Estimates for ideal, clean interfaces

{"compound": "P21/m MoTe2(001) on P-6m2 MoP(10-10)", "method": "surrogate r2SCAN+rVV10", "work of separation [J/m^2]": 0.6}
{"compound": "orthorhombic NiGe (001)/hexagonal Ru2B3 (10-11) stack", "method": "surrogate r2SCAN+rVV10", "work of separation [J/m^2]": 3.2}
{"compound": "D03-ordered Fe3Al (100)/B3 BeTe (110) stack", "method": "surrogate r2SCAN+rVV10", "remark": "this method failed a lab check: work of separation", "work of separation [J/m^2]": 1.5}
{"compound": "tetragonal TaRu (101)/tetragonal CoSn2 (110) stack", "method": "surrogate r2SCAN+rVV10", "work of separation [J/m^2]": 3.1}
{"compound": "Mo (110) coating on PdSi (011)", "method": "surrogate r2SCAN+rVV10", "remark": "this method has passed no lab check, and failed one on pairs that react", "work of separation [J/m^2]": 3.8}
{"compound": "hexagonal MgB2 (10-11)/tetragonal W2B (101) stack", "method": "surrogate r2SCAN+rVV10", "work of separation [J/m^2]": 4}
{"compound": "monoclinic Ni3Sn4 (20-1)/hexagonal LiPd (10-11) stack", "method": "surrogate r2SCAN+rVV10", "work of separation [J/m^2]": 2.2}
{"compound": "orthorhombic CoB (110)/tetragonal MoSi2 (110) stack", "method": "surrogate r2SCAN+rVV10", "work of separation [J/m^2]": 4.2}